Approximate values: calculated results with some random noise added.

For carbon substituted for arsenic or phosphorus at the interface between In₀.₅Al₀.₅As and the InP(001) substrate (1.43×10¹⁴/cm²), the segregation energy from bulk InP expected from approximate r2SCAN meta-GGA is about -0.21 eV.
In the case of the ZrS₃/Sb₂Te₂Se vdW heterojunction, the electron barrier from Sb₂Te₂Se into ZrS₃ from approximate r²SCAN+rVV10 with HSE06 band edges is -0.3 eV.
Estimated triple donor level (3+/2+) above E_v for a Si-on-C antisite paired with Cl on the C site in 4H-SiC (P6₃mc, #186) (approximate r2SCAN meta-GGA): about 1.17 eV.
Checked the approximate r2SCAN meta-GGA acceptor ionization energy (0/−) for an O vacancy paired with La on the Al site in corundum (Al₂O₃) and got about 6.2 eV.
If approximate PBE0 is used for the H interstitial paired with Zr on the Ga site in beta-Ga₂O₃, the resulting binding energy E_b (energy released on pairing) for Zr_Ga⁺ + Hᵢ⁺ -> (Zr_Ga-Hᵢ)²⁺ is -0.9 eV.
Density functional theory with approximate r2SCAN meta-GGA puts the Q_d for vacancy-assisted diffusion of substitutional In on Au sites in Au at about 0.69 eV.
Note that the approximate r2SCAN meta-GGA transition level (5+/2+) above E_v for the H interstitial paired with N on the O site in monoclinic HfO₂ (remark: the host may rearrange around N_O–H_i(+5); N_O–H_i(+5) may not be converged) is about 0.13 eV.
Going by approximate HSE06 + spin-orbit coupling, the change in electron barrier height (ΔΦ_B,n) for As_Si at the a-Ti₀.₅₀Si₀.₅₀/Si contact (sample 7, plane 1, site 3, neighbours: 4 Ti, 2 Si) should be -0.13 eV.
For In0.4375Al0.1875Ga0.375P/In0.4375Ga0.5625As0.3125P0.6875 on GaAs(001), we find the approximate HSE06 + spin-orbit coupling electron barrier from In₀.₄₃₇₅Al₀.₁₈₇₅Ga₀.₃₇₅P into In₀.₄₃₇₅Ga₀.₅₆₂₅As₀.₃₁₂₅P₀.₆₈₇₅ to be -0.4 eV.
